{"formula": "MnP4Rh3Sr2", "sg": "P-4m2", "xc": "ML-r²SCAN", "bulk modulus [GPa]": 111}
{"formula": "Al2HgTe4", "sg": "P-42m", "xc": "ML-r2SCAN+rVV10", "bulk modulus [GPa]": 35.1}
{"formula": "LiS3Zr2", "sg": "P321", "xc": "ML-r2SCAN+D4", "bulk modulus [GPa]": 92}
{"formula": "Ca6Hg5Li9Mg10", "sg": "Amm2", "xc": "ML-r2SCAN+rVV10", "bulk modulus [GPa]": 29.7}